Compound  Symmetry  System  Functional  Remark  Result
non-crystalline Al₀.₅₄Si₀.₄Sc₀.₀₆O₁.₃₄N₀.₂₄  -  -  ML-r2SCAN meta-GGA  a learned potential made the glass  ΔE_f -2.75 eV per atom
Na2LaYO4  P2/m  (100) surface  ML-r2SCAN meta-GGA  -  γ_surf 0.66 J m-2
triclinic W₃H₈N₁₀O₄  P1̄  -  ML-HSE06 hybrid DFT  -  estimated E_g 3.31 eV
cubic cadmium oxide (CdO)  Fm3̄m  neutral V(Cd), cadmium-rich environment  ML-r2SCAN meta-GGA  -  defect formation enthalpy ΔH_f 4.52 eV
cubic Sc-Zr-Tc compound ScZrTc₄  F4̄3m  -  ML-r2SCAN meta-GGA  without LO-TO splitting  top zone-centre optical mode 317 cm⁻¹
triclinic Ca-Au-Sn compound Ca₃Au₄Sn₇  P1̄  -  ML-r2SCAN meta-GGA  -  formation energy -0.46 eV per atom
monoclinic Mn₂Al₃Zn₃Fe₅Pd₄  C2  (100) facet  ML-r2SCAN meta-GGA  -  γ_surf 1.63 J m-2
Al(001) on YTaO4(−111) (M′-fergusonite structure)  -  -  ML-r²SCAN+rVV10 with HSE06 band edges  -  E_c − E_F at the interface 1.17 eV
crystalline Ta3HfN4 on amorphous HfO2 with 2 O/nm² between them  -  -  ML-r2SCAN meta-GGA  a learned potential made the glass  rigid work of separation 2.30 J m-2
Ni3Zn on amorphous SiO2  -  -  ML-r2SCAN meta-GGA  a learned potential made the glass  rigid work of separation 0.55 J m-2
monoclinic HgCdO₂ (111̄) with a monoclinic Ni₃Sn₄ (001) overlayer  -  -  ML-r²SCAN+rVV10 with HSE06 band edges  this method failed a lab check  E_c − E_F at the interface -0.01 eV
trigonal Al(SO₃)F  P3̄  -  ML-r2SCAN meta-GGA  -  estimated E_g 6.03 eV
non-crystalline Si₀.₉₁Al₀.₀₉O₁.₈₁N₀.₁  -  -  an ML model of a learned potential  -  mass density ρ_m 2.27 g/cm3
hexagonal Ba₃Te₂O₉  P6₃/mmc  La(Ba)  an ML model of the study of a defect (r²SCAN, against HSE06's band edges, with one trapped carrier's self-interaction removed)  further charges may be stable  E_f(defect) at E_F = (E_V + E_C)/2 for the most favorable chemical potentials 0.42 eV
orthorhombic As₃N₅  Pnnm  (011) facet  ML-r2SCAN meta-GGA  -  ionization potential (IP) 5.87 eV
tetragonal Sc-V-Zn compound ScVZn₂  P4/mmm  (221) facet  ML-r2SCAN meta-GGA  -  γ_surf 1.71 J m-2
rhombohedral erbium titanium nitride (Er₃TiN₄)  R3̄m  neutral V(N), nitrogen-rich environment  ML-r2SCAN meta-GGA  -  defect formation enthalpy ΔH_f 3.87 eV
SrCaLa3Si2  P-3m1  -  ML-r2SCAN meta-GGA  -  modulus of rigidity (G) 17.1 GPa
cubic Fe  Fd3̄m  isolated Au impurity  ML-r2SCAN meta-GGA  -  solution energy relative to the elemental solute 1.15 eV
Au3Ta on amorphous Al2O3  -  -  ML-r2SCAN meta-GGA  a learned potential made the glass  rigid work of separation 0.76 J m-2
interface of Al₀.₆₈₇₅Ga₀.₃₁₂₅As₀.₅Sb₀.₅ with In₀.₀₆₂₅Al₀.₉₃₇₅As, pseudomorphic on InP(001)  -  -  ML-HSE06 with spin–orbit coupling  this method failed a lab check  conduction band lineup (second layer measured from the first layer) -0.37 eV
interface of AlAs₀.₅₆₂₅P₀.₄₃₇₅ with InAs, pseudomorphic on In₀.₆₈₇₅Ga₀.₃₁₂₅As(001)  -  -  ML-HSE06 with spin–orbit coupling  this method failed a lab check  conduction band lineup (second layer measured from the first layer) -0.60 eV
monoclinic gallium zirconium telluride (Ga₄ZrTe₈)  C2/m  -  ML-HSE06 hybrid DFT  -  estimated E_g 0.39 eV
non-crystalline SnO₂-MgO-In₂O₃-Bi₂O₃ (molar ratio 65.9:18.5:8.1:7.5)  -  -  ML-r²SCAN+rVV10  a learned potential made the glass  material density 6.53 g/cm3